Machine-learning estimates, not calculations

We ran ML-HSE06 on sulfur at the oxygen position next to magnesium at the zirconium position (SO–MgZr) in monoclinic zirconia (remark: shallow levels aren't counted) and found that its (4+/6+) charge transition level above the VBM is 0.76 eV.
When silicon at the aluminum position next to indium at the aluminum position (SiAl–InAl) in alpha-alumina is calculated with surrogate HSE06 (remark: shallow levels aren't counted), the (−/+) charge transition level above the VBM is 6.77 eV.
When sulfur at the arsenic position next to sodium at the boron position (SAs–NaB) in cubic boron arsenide (F-43m) is calculated with ML-predicted HSE06 (remark: shallow levels aren't counted), the (−/0) charge transition level above the VBM is 0.63 eV.
When the gallium vacancy next to molybdenum at the gallium position (VGa–MoGa) in monoclinic gallium oxide is calculated with ML-HSE06 (remark: shallow levels aren't counted), the (0/+) charge transition level above the VBM is 1.22 eV.
We ran ML-predicted HSE06 on molybdenum at the indium position next to molybdenum at the indium position (MoIn–MoIn) in bixbyite indium oxide (Ia-3) (remark: shallow levels aren't counted) and found that its (3+/4+) charge transition level above the VBM is 1.59 eV.
We ran estimated HSE06 on tellurium at the silicon position next to gallium at the carbon position (TeSi–GaC) in 4H-silicon carbide (remark: shallow levels aren't counted) and found that its (+/2+) charge transition level above the VBM is 0.31 eV.
When phosphorus at the beryllium position next to boron at the beryllium position (PBe–BBe) in alpha-beryllium oxide is calculated with ML-HSE06 (remark: shallow levels aren't counted), the (2+/4+) charge transition level above the VBM is 2.46 eV.
We ran ML-estimated HSE06 on interstitial nitrogen next to interstitial potassium (N_i–K_i) in silicon (remark: shallow levels aren't counted) and found that its (0/+) charge transition level above the VBM is 0.31 eV.
When the silicon vacancy next to magnesium at the hafnium position (VSi–MgHf) in tetragonal hafnium silicate (I4_1/amd) is calculated with estimated HSE06 (remark: shallow levels aren't counted), the (3−/2−) charge transition level above the VBM is 2.95 eV.
When Hf on Al's site next to Sn on Al's site in wurtzite AlN (P63mc) is calculated with surrogate HSE06 (remark: shallow levels aren't counted), the (2−/−) charge transition level above the VBM is 5.39 eV.
When hafnium at the gallium position next to cadmium at the gallium position (HfGa–CdGa) in gallium nitride is calculated with surrogate HSE06 (remark: shallow levels aren't counted), the (0/+) charge transition level above the VBM is 0.07 eV.
We ran surrogate HSE06 on zinc at the tin position next to phosphorus at the tin position (ZnSn–PSn) in romarchite (tin monoxide) (remark: shallow levels aren't counted) and found that its (−/0) charge transition level above the VBM is 0.36 eV.
When zirconium at the silicon position next to titanium at the silicon position (ZrSi–TiSi) in beta-silicon nitride (P6_3/m) is calculated with estimated HSE06 (remark: shallow levels aren't counted), the (−/0) charge transition level above the VBM is 3.48 eV.
We ran ML-HSE06 on interstitial manganese next to fluorine at the sulfur position (Mn_i–F_S) in 2H-molybdenum disulfide (P6_3/mmc) (remark: shallow levels aren't counted) and found that its (+/2+) charge transition level above the VBM is 0.34 eV.
We ran ML-HSE06 on Al on Zn's site next to a vacancy of Se in zinc-blende ZnSe (F-43m) (remark: shallow levels aren't counted) and found that its (+/3+) charge transition level above the VBM is 0.98 eV.
We ran estimated HSE06 on C on O's site next to Sb on Si's site in α-quartz SiO2 (P3221) (remark: shallow levels aren't counted) and found that its (2+/3+) charge transition level above the VBM is 1.04 eV.
We ran ML-HSE06 on interstitial chromium next to magnesium at the hafnium position (Cr_i–Mg_Hf) in monoclinic ordered Hf0.5Zr0.5O2 (Pc) (ordered alloy structure) (remark: shallow levels aren't counted) and found that its (2+/4+) charge transition level above the VBM is 0.88 eV.
When molybdenum at the strontium position next to beryllium at the strontium position (MoSr–BeSr) in tetragonal strontium titanate is calculated with estimated HSE06 (remark: shallow levels aren't counted), the (+/2+) charge transition level above the VBM is 2.55 eV.
We ran surrogate HSE06 on titanium at the magnesium position next to phosphorus at the oxygen position (TiMg–PO) in magnesium oxide (remark: shallow levels aren't counted) and found that its (−/0) charge transition level above the VBM is 5.72 eV.
When the gallium vacancy next to chlorine at the arsenic position (VGa–ClAs) in gallium arsenide is calculated with ML-predicted HSE06 (remark: shallow levels aren't counted), the (−/0) charge transition level above the VBM is 0.26 eV.
When Al on W's site next to Sr on W's site in 2H-WS2 (P63/mmc) is calculated with ML-estimated HSE06 (remark: shallow levels aren't counted), the (3−/2−) charge transition level above the VBM is 0.89 eV.
We ran estimated HSE06 on interstitial hydrogen next to phosphorus at the hafnium position (H_i–P_Hf) in o-hafnium oxide (Pca2_1) (remark: shallow levels aren't counted) and found that its (2−/0) charge transition level above the VBM is 4.59 eV.
When tungsten at the silicon position next to niobium at the silicon position (WSi–NbSi) in sinoite (disilicon dinitride oxide) is calculated with surrogate HSE06 (remark: shallow levels aren't counted), the (+/2+) charge transition level above the VBM is 2.16 eV.
When Sr on Ge's site next to interstitial O in diamond-cubic Ge (Fd-3m) is calculated with ML-HSE06 (remark: shallow levels aren't counted), the (2−/−) charge transition level above the VBM is 0.69 eV.
We ran ML-predicted HSE06 on In on W's site next to interstitial Cr in 2H-WSe2 (P63/mmc) (remark: shallow levels aren't counted) and found that its (−/0) charge transition level above the VBM is 1.32 eV.
We ran ML-estimated HSE06 on interstitial fluorine next to barium at the gallium position (F_i–Ba_Ga) in monoclinic IGZO (P2/m) (ordered alloy structure) (remark: shallow levels aren't counted) and found that its (−/0) charge transition level above the VBM is 1.2 eV.
We ran ML-HSE06 on interstitial chlorine next to iron at the boron position (Cl_i–Fe_B) in h-boron nitride (P6_3/mmc) (remark: shallow levels aren't counted) and found that its (2−/0) charge transition level above the VBM is 4.47 eV.
We ran surrogate HSE06 on interstitial nickel next to strontium at the titanium position (Ni_i–Sr_Ti) in rutile titanium dioxide (remark: shallow levels aren't counted) and found that its (−/0) charge transition level above the VBM is 1.91 eV.
We ran ML-predicted HSE06 on interstitial potassium next to rhenium at the aluminum position (K_i–Re_Al) in aluminum arsenide (remark: shallow levels aren't counted) and found that its (+/2+) charge transition level above the VBM is 0.6 eV.
When cadmium at the indium position next to barium at the indium position (CdIn–BaIn) in indium phosphide is calculated with ML-estimated HSE06 (remark: shallow levels aren't counted), the (−/0) charge transition level above the VBM is 0.47 eV.